{"compound": "Br2CdGe2O2", "space_group": "C2/m, No. 12", "method": "ML-r2SCAN+rVV10", "heat of formation [eV per atom]": -1.09}
{"compound": "AlRu3", "space_group": "Pm-3m, No. 221", "method": "ML-r2SCAN", "heat of formation [eV per atom]": -0.15}
{"compound": "Si5Al9", "space_group": "R-3m", "method": "ML-r2SCAN+rVV10", "heat of formation [eV per atom]": 0.09}
{"compound": "AuScTe2", "space_group": "P-42_1m, No. 113", "method": "ML-r2SCAN+rVV10", "heat of formation [eV per atom]": -0.84}